Estimates, from a fitted model

# ML-estimated elastic stiffness constant C44 [GPa]; ML-estimated formation enthalpy [eV atom⁻¹]
Al0.3Cu0.08B1.7Zn0.74Fe0.18O4 | 95 -2.5
Os₂Ho₂O₇ | 89 -2.4
Ir3B2 (R-3c) | 129 -0.20
Mn₃Ba₁₀Sb₆P | 14.5 -1.0
PbMg₀.₆₄Nb₀.₃₆O₃ | 64 -2.1
Ag₃Al | 56 -0.09
F₂ | 1.66 -0.22
Ti₂Lu | 34.8 -0.05